Machine-learning estimates, not calculations

Crystal	Theory	Work of interfacial separation [J/m2]
orthorhombic Cu2GeTe3 (010) grown on hcp Os (0001)	estimated r²SCAN+rVV10	2.2